Formula & Theory & Remark & Estimated optical gap E_opt from Tauc extrapolation [eV] \\
\hline
Ge-S-Si glass (26 at.% S and 21 at.% Si, balance Ge) & ML-r²SCAN with HSE06's shift & a learned potential made the glass; this method failed a lab check & 0.83 \\
Ge-As-In glass (43 at.% As and 9 at.% In, balance Ge) & ML-r²SCAN with HSE06's shift & a learned potential made the glass; this method failed a lab check & 0.48 \\
a-Hf-Mg-O (cation ratio Hf:Mg = 76:24) & ML-r²SCAN with HSE06's shift & a learned potential made the glass; this method failed a lab check & 5.56 \\
Sb-As-Ge glass (27 at.% As and 17 at.% Ge, balance Sb) & ML-r²SCAN with HSE06's shift & a learned potential made the glass; this method failed a lab check & 0.27 \\
As-Bi-Sb glass (23 at.% Bi and 15 at.% Sb, balance As) & ML-r²SCAN with HSE06's shift & a learned potential made the glass; this method failed a lab check & 0.57 \\
zirconium scandium boron oxide glass (Sc/(Zr+Sc+B) = 0.25, B/(Zr+Sc+B) = 0.05) & ML-r²SCAN with HSE06's shift & a learned potential made the glass; this method failed a lab check & 5.15 \\
Se-Sb-Te glass (26 at.% Sb and 18 at.% Te, balance Se) & ML-r²SCAN with HSE06's shift & a learned potential made the glass; this method failed a lab check & 0.95 \\
As-In-Si glass (28 at.% In and 21 at.% Si, balance As) & ML-r²SCAN with HSE06's shift & a learned potential made the glass; this method failed a lab check & 1.00 \\
aluminum lanthanum magnesium oxide glass (La/(Al+La+Mg) = 0.18, Mg/(Al+La+Mg) = 0.13) & ML-r²SCAN with HSE06's shift & a learned potential made the glass; this method failed a lab check & 6.08 \\
niobium aluminum oxide glass (Al/(Nb+Al) = 0.41) & ML-r²SCAN with HSE06's shift & a learned potential made the glass; this method failed a lab check & 4.32 \\
silicon strontium boron oxide glass (Sr/(Si+Sr+B) = 0.2, B/(Si+Sr+B) = 0.08) & ML-r²SCAN with HSE06's shift & a learned potential made the glass; this method failed a lab check & 6.64 \\
aluminum zirconium lanthanum oxide glass (Zr/(Al+Zr+La) = 0.33, La/(Al+Zr+La) = 0.07) & ML-r²SCAN with HSE06's shift & a learned potential made the glass; this method failed a lab check & 5.54 \\
silicon lanthanum scandium oxide glass (La/(Si+La+Sc) = 0.23, Sc/(Si+La+Sc) = 0.23) & ML-r²SCAN with HSE06's shift & a learned potential made the glass; this method failed a lab check & 6.29 \\
amorphous Si62Sr33Ag5 oxide & ML-r²SCAN with HSE06's shift & a learned potential made the glass; this method failed a lab check & 5.53 \\
amorphous Hf78Si10Ta6Zr6 oxide & ML-r²SCAN with HSE06's shift & a learned potential made the glass; this method failed a lab check & 5.27 \\
Se-Hf-S glass (26 at.% Hf and 19 at.% S, balance Se) & ML-r²SCAN with HSE06's shift & a learned potential made the glass; this method failed a lab check & 2.00 \\
tin silicon hafnium oxide glass (Sn0.73Si0.18Hf0.09O2) & ML-r²SCAN with HSE06's shift & a learned potential made the glass; this method failed a lab check & 2.86 \\
Si-Se-As-Sb glass (31 at.% Se, 27 at.% As and 5 at.% Sb, balance Si) & ML-r²SCAN with HSE06's shift & a learned potential made the glass; this method failed a lab check & 1.45 \\
amorphous Au80Al14Si6 oxide & ML-r²SCAN with HSE06's shift & a learned potential made the glass; this method failed a lab check & 3.21 \\
amorphous Co80Fe14Nb6 oxide & ML-r²SCAN with HSE06's shift & a learned potential made the glass; this method failed a lab check & 3.68 \\
niobium lutetium silicon oxide glass (Lu/(Nb+Lu+Si) = 0.24, Si/(Nb+Lu+Si) = 0.14) & ML-r²SCAN with HSE06's shift & a learned potential made the glass; this method failed a lab check & 4.37 \\
amorphous Zr68Al25Hf7 oxide & ML-r²SCAN with HSE06's shift & a learned potential made the glass; this method failed a lab check & 5.23 \\
amorphous Ge7Se85S8 & ML-r²SCAN with HSE06's shift & a learned potential made the glass; this method failed a lab check & 1.57 \\
amorphous Te6Se94 & ML-r²SCAN with HSE06's shift & a learned potential made the glass; this method failed a lab check & 1.33 \\
Se-As-Ga glass (11 at.% As and 9 at.% Ga, balance Se) & ML-r²SCAN with HSE06's shift & a learned potential made the glass; this method failed a lab check & 1.40 \\
melt-quenched amorphous scandium boron oxynitride (Sc$_{0.82}$B$_{0.18}$O$_{1.091}$N$_{0.273}$) & ML-r²SCAN with HSE06's shift & a learned potential made the glass; this method failed a lab check & 4.11 \\
BZrSiON glass (20.6 at.% B, 12.1 at.% Zr, 7.7 at.% Si, 38.2 at.% O and 21.5 at.% N) & ML-r²SCAN with HSE06's shift & a learned potential made the glass; this method failed a lab check & 3.97 \\
amorphous Sb16S70Se14 & ML-r²SCAN with HSE06's shift & a learned potential made the glass; this method failed a lab check & 1.76 \\
amorphous Ti77Al14Si9 oxide & ML-r²SCAN with HSE06's shift & a learned potential made the glass; this method failed a lab check & 4.10 \\
amorphous Sb56Ge20Te24 & ML-r²SCAN with HSE06's shift & a learned potential made the glass; this method failed a lab check & 0.27 \\
amorphous Al62Ca30Si8 oxide & ML-r²SCAN with HSE06's shift & a learned potential made the glass; this method failed a lab check & 5.63 \\
amorphous Ti47La28Al25 oxide & ML-r²SCAN with HSE06's shift & a learned potential made the glass; this method failed a lab check & 4.43 \\